W2Ru3Si2 (space group No. 160) | ML-DFT-r2SCAN | solar absorptance at zero transmittance 44.8 %